## CrHf7N4 (space group Pm), neutral N vacancy, N-rich
ML-DFT-r2SCAN results
energy of formation: 3.86 eV

## amorphous S$_{0.62}$Ga$_{0.21}$Si$_{0.17}$
ML-r²SCAN+D3 results
remark: a learned potential made the glass
energy of formation (E$_{form}$): -0.64 eV per atom

## tetragonal Ge$_3$Ir$_{12}$Ni (space group #123)
ML-DFT-r2SCAN results
predicted energy gap: 0.00 eV

## Na2BaCu2W3O12 (space group I41/acd)
ML-DFT-HSE06 results
predicted energy gap: 2.76 eV